Learned estimates of DFT results for known or invented materials

Q: What does ML-r²SCAN with HSE06 band edges give for a Ho dopant on a Sr site (Ho_Sr) in MoSrO4 in P2_1/c, no. 14 (remark: further charges may be stable; 4f levels left out)?
A: The (0/+) CTL above the VBM is 4.76 eV.

Q: What does ML-r²SCAN+rVV10 give for CuPbO2 in C2/c?
A: The estimated energy gap is 1.10 eV.

Q: What does ML-PBEsol give for Na2CoRhAl4 in P4/mmm?
A: The bulk modulus K is 43.3 GPa.

Task: estimate the ML-r2SCAN result for C24H12 in P2_1/c, no. 14 (evaluated at temperature T = 300 K).
Answer: lattice thermal conductivity without isotope scattering 12.6 W m-1 K-1

Task: estimate the ML-r2SCAN result for Pt5CaSi in P4/mmm, no. 123.
Answer: bulk modulus K 183 GPa

Task: estimate the ML-r²SCAN+U result for the (01-15) surface of MnSO3 in R-3c, no. 167.
Answer: surface energy 0.43 J m-2

Task: estimate the ML-r2SCAN result for the (10-1) surface of C12H14N6Ni in P-1, no. 2.
Answer: surface energy 0.08 J m-2

Q: What does ML-r2SCAN give for ordered Hf0.2Ti0.8C in I4/mmm, no. 139?
A: The room-temperature resistivity is 14.3 μΩ-cm.

Q: What does ML-r2SCAN give for the (001) surface of BaSiAs in I4/mmm, no. 139?
A: The workfunction is 2.97 eV.

Task: estimate the ML-r2SCAN result for ordered Hg0.25Cd0.75Se in P-43m, no. 215.
Answer: estimated energy gap 0.58 eV

Task: estimate the ML-r2SCAN result for Rh3Tl9S16F4 in C2/c, no. 15.
Answer: bulk modulus K 34.5 GPa

Task: estimate the ML-r2SCAN result for HgLi4TeO6 in C2, no. 5.
Answer: effective mass (holes) 2.27 m0